# Surrogate-model predictions for possibly hypothetical materials

orthorhombic La2TeIr (Amm2, no. 38) / ML-r2SCAN / unscreened plasma frequency 3.09 eV
tetragonal Al2Ni5Fe (P4/mmm, no. 123) / ML-r2SCAN / unscreened plasma frequency 4.21 eV
orthorhombic Rh3NiAs2 (Ibam, no. 72) / ML-r2SCAN / unscreened plasma frequency 3.35 eV
trigonal Au3InZn2Al6Ce3 (P-3, no. 147) / ML-r2SCAN / unscreened plasma frequency 2.78 eV
monoclinic Pt7Tb3P4 (C2/m, no. 12) / ML-r2SCAN / unscreened plasma frequency 2.69 eV
rhombohedral SnAg3Ca4 (R-3m, no. 166) / ML-r2SCAN / unscreened plasma frequency 4.02 eV
Y2Ga16Ni7Ru (R-3) / ML-r2SCAN / unscreened plasma frequency 3.21 eV
hexagonal InIr3La6 (P6_3mc, no. 186) / ML-r2SCAN / unscreened plasma frequency 1.60 eV
tetragonal MnCrScSi2 (I-4m2, no. 119) / ML-r2SCAN / unscreened plasma frequency 2.65 eV
tetragonal Zn2Ni9Mn (P4/mmm, no. 123) / ML-r2SCAN / unscreened plasma frequency 4.84 eV
rhombohedral AgPdRh2Mg4 (R-3m, no. 166) / ML-r2SCAN / unscreened plasma frequency 5.45 eV
tetragonal Rh8Ga5VMn6Zr3 (P4/nmm, no. 129) / ML-r2SCAN / unscreened plasma frequency 2.43 eV
Y12Co5Al (Immm) / ML-r2SCAN / unscreened plasma frequency 1.40 eV
tetragonal Pd6MoZn6TiTaSc (P-4m2, no. 115) / ML-r2SCAN / unscreened plasma frequency 3.13 eV
trigonal Ta8SnAs2RuRh (P-3m1, no. 164) / ML-r2SCAN / unscreened plasma frequency 2.76 eV
orthorhombic PdNi2Sr (Cmcm, no. 63) / ML-r2SCAN / unscreened plasma frequency 3.14 eV